BaSrSi₂O₆ (I4mm), single Ba ↔ Sr site swap, charge: 0
functional: ML-r²SCAN
energy cost of swapping two nearby atoms: 0.08 eV

Co₂AuSe₄ (Fd3̄m), single Co ↔ Au site swap, charge: 0
functional: ML-r²SCAN
energy cost of swapping two nearby atoms: 0.27 eV

ScMnAl (Imma), single Al ↔ Mn site swap, charge: 0
functional: ML-r²SCAN
energy cost of swapping two nearby atoms: 0.06 eV

Nb3Ge (P42/n), Ge and Nb on each other's sites, charge: 0
functional: ML-r²SCAN
energy cost of swapping two nearby atoms: 2.85 eV

MgSn₂Te₅ (C2/c), single Mg ↔ Sn site swap, charge: 0
functional: ML-r²SCAN
energy cost of swapping two nearby atoms: 0.18 eV

Sr₃SbN₆ (R3̄), single Sr ↔ Sb site swap, charge: 0
functional: ML-r²SCAN
energy cost of swapping two nearby atoms: 2.38 eV

La₂InZn₃ (Pmm2), single In ↔ Zn site swap, charge: 0
functional: ML-r²SCAN
energy cost of swapping two nearby atoms: 0.08 eV

iron monoaluminide (Pm3̄m), single Al ↔ Fe site swap, charge: 0
functional: ML-r²SCAN
energy cost of swapping two nearby atoms: 0.96 eV

Mg₄AgIn₅ (P4/mmm), single Mg ↔ Ag site swap, charge: 0
functional: ML-r²SCAN
energy cost of swapping two nearby atoms: 0.15 eV

Y2AgBi4 (P-4m2), Y and Ag on each other's sites, charge: 0
functional: ML-r2SCAN+rVV10
energy cost of swapping two nearby atoms: 1.96 eV

Gd₁₁Sm₅O₂₄ (C2), single Gd ↔ Sm site swap, charge: 0
functional: ML-r²SCAN
energy cost of swapping two nearby atoms: -0.07 eV

LaMg₃AlZnRh (Pmmm), single Al ↔ Zn site swap, charge: 0
functional: ML-r²SCAN
energy cost of swapping two nearby atoms: 0.15 eV

Rh₂HfSn (Fm3̄m), single Hf ↔ Rh site swap, charge: 0
functional: ML-r²SCAN
energy cost of swapping two nearby atoms: 2.25 eV

Ba₂Ge (Pnma), single Ba ↔ Ge site swap, charge: 0
functional: ML-r²SCAN
energy cost of swapping two nearby atoms: 3.77 eV

Al₃C₂ (C2/m), single Al ↔ C site swap, charge: 0
functional: ML-r²SCAN
energy cost of swapping two nearby atoms: 5.20 eV

Ba(OH)I·4H₂O (P1̄), single H ↔ Ba site swap, charge: 0
functional: ML-r²SCAN
energy cost of swapping two nearby atoms: 2.64 eV